Machine-learning estimates, not calculations

{"formula": "baddeleyite (ZrO2)", "case": "nearest-neighbour configuration of an extra Li atom between lattice sites and Nb at a site normally held by Zr", "xc": "surrogate HSE06", "remark": "shallow levels aren't counted", "thermodynamic charge transition level (+2/+1) from the valence band [eV]": 3.57}